Estimated by a model fitted to DFT

According to ML-r2SCAN+rVV10, R-3m AgScO2(0001) on R-3m Ge4As2Te7(0001) has a work of separation of 1.08 J/m².
According to ML-r2SCAN+rVV10, P4132 Mo3Al2C(100) on Pm-3m TmAu(100) has a work of separation of 3.57 J/m².
At the ML-r2SCAN+rVV10 level, orthorhombic Ca3VN3(100) with a cubic Nb3Pt(100) overlayer (remark: this method failed a lab check: work of separation) shows a work of separation of 1.78 J/m².
According to ML-r2SCAN+rVV10, rhombohedral Sr2NBr(10-14) with a hexagonal Be(10-10) overlayer (remark: this method failed a lab check: work of separation) has a work of separation of 1.36 J/m².